Machine-learning estimates, not calculations

* orthorhombic PdSi(101) grown on tetragonal AgAuF4(112): ML-r2SCAN+rVV10 (remark: this method failed a lab check: work of separation) work of separation 1.4 J/m²
* Pa-3 RuS2(100) on F-43m GaP(100): ML-r2SCAN+rVV10 work of separation 1.5 J/m²
* B2 NdHg(111) grown on hexagonal Ti2InN(0001): ML-r2SCAN+rVV10 work of separation 2.9 J/m²
* Fm-3m Au(111) on Pm-3m BaSnO3(100): ML-r2SCAN+rVV10 (remark: this method failed a lab check: work of separation) work of separation 1 J/m²
* Pm-3n W(110) on Pm-3m Sc3InN(110): ML-r2SCAN+rVV10 work of separation 3.5 J/m²
* monoclinic Ni3Sn4(100) grown on hexagonal Mo2GaC(0001): ML-r2SCAN+rVV10 work of separation 3.8 J/m²
* cubic Ba3SnO(110) grown on cubic Mg2Si(110): ML-r2SCAN+rVV10 (remark: this method failed a lab check: work of separation) work of separation 0.8 J/m²
* orthorhombic ScSi(010) grown on rhombohedral RbNdSe2(10-11): ML-r2SCAN+rVV10 (remark: this method failed a lab check: work of separation) work of separation 0.7 J/m²
* cubic YZn(110) grown on tetragonal InGaSb2(112) [zincblende (110)]: ML-r2SCAN+rVV10 (remark: this method failed a lab check: work of separation) work of separation 1.8 J/m²
* body-centered tetragonal Pa(101) grown on W5Si3-type V5Si3(101): ML-r2SCAN+rVV10 work of separation 4 J/m²
* cubic LaH2(111) grown on H-phase Ti2AlN(0001): ML-r2SCAN+rVV10 work of separation 2.2 J/m²
* film of CuZn(110) on Ta-terminated Ta2N(10−11): ML-r2SCAN+rVV10 (remark: this method has passed no lab check, and failed one on pairs that react) work of separation 3.8 J/m²
* cubic YSb(100) grown on tetragonal BPO4(100): ML-r2SCAN+rVV10 (remark: this method failed a lab check: work of separation) work of separation 0.5 J/m²
* hexagonal Nb3Te4(10-10) grown on rhombohedral RbNdSe2(0001): ML-r2SCAN+rVV10 (remark: this method failed a lab check: work of separation) work of separation 0.3 J/m²
* face-centered cubic Au(111) grown on rhombohedral KHoS2(0001): ML-r2SCAN+rVV10 (remark: this method failed a lab check: work of separation) work of separation 0.4 J/m²
* face-centered cubic Al(111) grown on hexagonal La(0001): ML-r2SCAN+rVV10 work of separation 2.2 J/m²
* film of Li(110) on ZrC(110): ML-r2SCAN+rVV10 (remark: this method has passed no lab check, and failed one on pairs that react) work of separation 2.3 J/m²
* cubic La(100) grown on corundum-type Mg4Nb2O9(0001): ML-r2SCAN+rVV10 (remark: this method failed a lab check: work of separation) work of separation 1.3 J/m²
* 3C-Ag(111) grown on rock-salt NiO(100): ML-r2SCAN+rVV10 (remark: this method failed a lab check: work of separation) work of separation 1 J/m²
* film of Mg(0001) on CeO2(110): ML-r2SCAN+rVV10 (remark: this method failed a lab check: a work of adhesion's change between two substrates) work of separation 1.8 J/m²
* trigonal ZrSe2(0001) grown on hexagonal Si3N4(0001): ML-r2SCAN+rVV10 work of separation 0.5 J/m²
* tetragonal Dy2O2Te(102) grown on tetragonal SnO(001): ML-r2SCAN+rVV10 work of separation 0.4 J/m²
* α-Co2Si(101) grown on β-Co(100): ML-r2SCAN+rVV10 work of separation 4.5 J/m²
* P63/mmc La(0001) on Fm-3m Ba2MgWO6(111): ML-r2SCAN+rVV10 (remark: this method failed a lab check: work of separation) work of separation 1.7 J/m²